{"formula": "Ge3Se4", "sg": "R-3m", "case": "(10-14) surface plane", "xc": "ML-r²SCAN", "DFT-r2SCAN adsorption energy of atomic oxygen [eV]": 0.96}
{"formula": "Fm-3m Co2MnSi(110) on Cm ScAl3N4(010) [wurtzite (11-20)]", "xc": "ML-r2SCAN+rVV10", "remark": "this method failed a lab check", "ideal work of separation [J m⁻²]": 1.91}